Machine-learning estimates, not calculations

According to ML-estimated HSE06, substitutional S on the O site adjacent to the La_Hf substitutional defect in polar orthorhombic HfO2 has a binding energy (positive if they attract) (La_Hf(-1) + S_O(0) → La_Hf–S_O(-1)) of 0.25 eV.

At the ML-HSE06 level, a complex of a B atom occupying a Ge site and an extra, interstitial C atom in zinc-blende SiGe [F-43m] (an ordered alloy) shows a binding energy with the Fermi level at mid-gap of 0.95 eV.

At the estimated HSE06 level, one Hf atom in place of a host In atom in the first coordination shell of Si substituting for O in crystalline InGaZnO4, with Ga and Zn ordered in rows shows an energy released by the reaction Hf_In(+1) + Si_O(0) → Hf_In–Si_O(+1) of 0.24 eV.

At the estimated HSE06 level, the complex formed by a vanadium substitutional on Si and an interstitial Na atom in 4H-silicon carbide shows a binding energy (positive if they attract) (Fermi level at the valence band's top) of -0.05 eV.